At the ML-r2SCAN+rVV10 with HSE06 band edges level, Pm-3m FeRh(100) on top of P2$_1$2$_1$2$_1$ Ag$_2$SiO$_3$(011) (remark: this method failed a lab check) shows a barrier height Φ$_{Bn}$ of 0.35 eV.
At the ML-r2SCAN with hybrid band edges, after melting in r2SCAN level, amorphous Ge0.5Tm0.5O0.39N0.91 on InGaAs2 (remark: this method failed a lab check; 4f levels left out) shows a conduction band lineup (insulator measured from the semiconductor) of 1.63 eV.
According to ML-r2SCAN+rVV10, a neutral Sb vacancy in LiRh$_2$Sb (space group Fm-3m, #225) (μ_Sb at the Sb-rich limit) has a defect formation enthalpy ΔH$_f$ of 3.59 eV.
At the ML-HSE06+D3 level, Ge2ZnMoTe2Se2 (space group P1) shows an estimated electronic band gap of 0.76 eV.
According to ML-DFT-r2SCAN, V$_5$Ga$_2$ (space group P2$_1$/c, #14) (remark: without LO-TO splitting) has an ω$_{max}$(Γ) of 318 cm⁻¹.
According to ML-DFT-r2SCAN, HfTi$_2$Mn (space group F-43m, #216) has a bulk modulus B$_0$ of 104 GPa.
According to ML-HSE06 with spin–orbit coupling, In$_{0.4375}$Al$_{0.3125}$Ga$_{0.25}$As/InAlP (In content 62.5%), (001) orientation, at the in-plane lattice constant of InP (remark: this method failed a lab check) has a valence band lineup (first layer measured from the second layer) of 0.35 eV.
At the ML-DFT-r2SCAN level, amorphous Si78Al11Sc11 oxide (remark: a learned potential made the glass) shows an estimated electronic gap counting tail states of 4.56 eV.